Surrogate-model predictions

[ML-predicted r2SCAN+rVV10] rhombohedral Cr2O3(01-12) with a hexagonal GaN(11-20) overlayer: work of separation = 3.07 J m-2
[ML-predicted r2SCAN+rVV10] hexagonal Pt2Ge(10-10) with an orthorhombic Ni2Si(001) overlayer: work of separation = 3.54 J m-2
[ML-predicted r2SCAN+rVV10] P63/mmc Zr(10-11) on C2/m TiO(20-1): work of separation = 2.74 J m-2
[ML-predicted r2SCAN+rVV10] C2/m Hf2Te(001) on I4/mmm Rb2HgO2(001) (remark: this method failed a lab check: work of separation): work of separation = 0.21 J m-2
[ML-predicted r2SCAN+rVV10] monoclinic Ca3WO6(010) with an orthorhombic Pd3B(001) overlayer (remark: this method failed a lab check: work of separation): work of separation = 1.82 J m-2
[ML-predicted r2SCAN+rVV10] cubic Li2O(111) with a cubic Li(110) overlayer (remark: this method failed a lab check: work of separation): work of separation = 0.38 J m-2
[ML-predicted r2SCAN+rVV10] cubic Rh(111) with a tetragonal TaP(101) overlayer: work of separation = 4.69 J m-2
[ML-predicted r2SCAN+rVV10] Au(001) on a SrO(110) (rock salt type) substrate (remark: this method failed a lab check: a work of adhesion's change between two substrates): work of separation = 1.16 J m-2